NiZrO3 (R-3c) by ML-r2SCAN -> highest phonon frequency ω$_{max}$ 714 1/cm
O2 Pu2 Te1 (P$\bar{3}$m1, trigonal) by ML-r2SCAN -> highest phonon frequency ω$_{max}$ 473 1/cm
Cu1 O2 Rh1 (R$\bar{3}$m, rhombohedral) by ML-r2SCAN -> highest phonon frequency ω$_{max}$ 712 1/cm
C1 Nb3 Si2 Ti3 (P$\bar{6}$2m, hexagonal) by ML-r2SCAN -> highest phonon frequency ω$_{max}$ 627 1/cm
Cu4 Hf2 N1 Ni1 O9 Sc1 (P1, triclinic) by ML-r2SCAN -> highest phonon frequency ω$_{max}$ 788 1/cm
AgPdNbO4 (Pca21) by ML-r2SCAN -> highest phonon frequency ω$_{max}$ 808 1/cm
Ba2 Co1 S5 Y1 (Cmc2$_1$, orthorhombic) by ML-r2SCAN+rVV10 -> highest phonon frequency ω$_{max}$ 365 1/cm
Ba5 O1 Te4 (I4, tetragonal) by ML-r2SCAN+rVV10 -> highest phonon frequency ω$_{max}$ 275 1/cm
Mo1 Se1 Te1 (Cm, monoclinic) by ML-r2SCAN+rVV10 -> highest phonon frequency ω$_{max}$ 320 1/cm
Ba3 N8 O6 P6 (P$\bar{6}$m2, hexagonal) by ML-r2SCAN -> highest phonon frequency ω$_{max}$ 1294 1/cm
LaCoMg5 (P4/mmm) by ML-r2SCAN -> highest phonon frequency ω$_{max}$ 293 1/cm
Be1 Li2 O2 (Ibam, orthorhombic) by ML-r2SCAN -> highest phonon frequency ω$_{max}$ 937 1/cm
Al1 F6 Sb1 (P$\bar{1}$, triclinic) by ML-r2SCAN -> highest phonon frequency ω$_{max}$ 704 1/cm
Be3 Se4 Zn1 (R3m, rhombohedral) by ML-r2SCAN -> highest phonon frequency ω$_{max}$ 586 1/cm
Ce1 Mn3 O12 Ra4 (R$\bar{3}$m, rhombohedral) by ML-r2SCAN+U -> highest phonon frequency ω$_{max}$ 747 1/cm
Al1 Bi3 Mg1 S7 (P6$_3$, hexagonal) by ML-r2SCAN -> highest phonon frequency ω$_{max}$ 460 1/cm
NiHfF6 (Pca21) by ML-r2SCAN+U -> highest phonon frequency ω$_{max}$ 649 1/cm
Ca8 Fe2 O13 Ru2 (C2/m, monoclinic) by ML-r2SCAN+U -> highest phonon frequency ω$_{max}$ 720 1/cm
Ce1 Cs1 Se2 (R$\bar{3}$m, rhombohedral) by ML-r2SCAN+rVV10 -> highest phonon frequency ω$_{max}$ 182 1/cm
Bi1 O2 (I4$_1$/a, tetragonal) by ML-r2SCAN -> highest phonon frequency ω$_{max}$ 599 1/cm
AgAlGeTe4 (I-4) by ML-r2SCAN+rVV10 -> highest phonon frequency ω$_{max}$ 326 1/cm
Ge2 Rh2 Zr1 (I4/mmm, tetragonal) by ML-r2SCAN -> highest phonon frequency ω$_{max}$ 313 1/cm
Bi1 N1 Zn3 (C2/c, monoclinic) by ML-r2SCAN+rVV10 -> highest phonon frequency ω$_{max}$ 648 1/cm
In2 K3 O2 Rb3 Se4 (P$\bar{1}$, triclinic) by ML-r2SCAN+rVV10 -> highest phonon frequency ω$_{max}$ 590 1/cm